Estimated by a model fitted to DFT

At the estimated HSE06 level, the As_Si-S_Ge pair in zinc-blende SiGe (F-43m) (an ordered alloy) shows a binding energy (positive if they attract) (As_Si(+1) + S_Ge(0) + e⁻ → As_Si–S_Ge(0)) of 1.19 eV. According to surrogate HSE06, interstitial Cr beside a Lu_Ga substitution in wurtzite GaN has a binding energy for Lu_Ga(0) + Cr_i(+3) → Lu_Ga–Cr_i(+3) of 0.22 eV. At the ML-estimated HSE06 level, the Al_Ce-Te_O pair in ceria (CeO2) (Fm-3m) shows a binding energy in the neutral charge state of 2.4 eV. At the ML-estimated HSE06 level, the 1NN complex of Ni on the Hf sublattice with one C atom in place of a host O atom in monoclinic HfO2 (P21/c) shows an association energy for C_O(+3) + Ni_Hf(-2) → C_O–Ni_Hf(+1) of 3.47 eV. At the estimated HSE06 level, the 1NN complex of an extra Co atom between lattice sites with an interstitial Mn atom in silicon shows a pair binding energy (Co_i(+1) + Mn_i(+1) → Co_i–Mn_i(+2)) of 0.06 eV. According to estimated HSE06, La on Zr's site next to Zr on Hf's site in HfZrO4 (Pc) (an ordered alloy) has a binding energy (positive if they attract) (La_Zr(+1) + Zr_Hf(0) → La_Zr–Zr_Hf(+1)) of 0.2 eV. According to ML-predicted HSE06, the 1NN complex of the Se_O substitutional defect with one N atom in an interstitial position in α-Al2O3 (R-3c) (remark: shallow levels aren't counted) has a transition level below conduction band (+4/+3) of 7.72 eV. According to surrogate HSE06, the Mg_C-O_C complex in 3C-SiC (remark: shallow levels aren't counted) has a +2/+1 charge-state transition energy above the VBM of 0.67 eV. At the ML-estimated HSE06 level, substitutional Ba on the Zn sublattice next to C on the Zn site in zinc-blende ZnS (F-43m) (remark: shallow levels aren't counted) shows a transition level above valence band (0/-2) of 2.82 eV. According to ML-HSE06, Zn replacing a Ge atom next to a Cr_i interstitial in diamond-cubic Ge has a complex binding energy for total charge 0 of 1.47 eV. According to surrogate HSE06, the Mg_Ge substitutional defect as a nearest neighbour of Lu occupying one Ge site in rutile GeO2 has a fixed-charge binding energy (q = -1) of 0.92 eV. At the ML-predicted HSE06 level, the first-neighbour pair formed by substitutional Te on the O site and Hf at a site normally held by Ga in beta-Ga2O3 (C2/m) shows an energy lowering upon pairing, Hf_Ga(+1) + Te_O(0) → Hf_Ga–Te_O(+1) of -0.25 eV. According to ML-predicted HSE06, the Ga_Si-C_i complex in quartz (SiO2) (P3221) has a binding energy (attraction positive) for Ga_Si(-1) + C_i(0) → Ga_Si–C_i(-1) of 0.46 eV. According to ML-predicted HSE06, the Cr_i-F_i complex in monoclinic ZrO2 has an energy gain upon Cr_i(+2) + F_i(-1) → Cr_i–F_i(+1) of 0.76 eV. According to ML-predicted HSE06, P at a site normally held by O and Li occupying one Ti site side by side in rutile (TiO2) has a binding energy, neutral complex from neutral partners of 5.79 eV.